Machine-learning estimates, not calculations

{"formula": "α-Al2O3", "case": "interstitial C atom paired with La at a site normally held by Al at nearest-neighbour distance", "xc": "ML-predicted HSE06", "remark": "shallow levels aren't counted", "E_C − ε(+2/+1) [eV]": 5.51}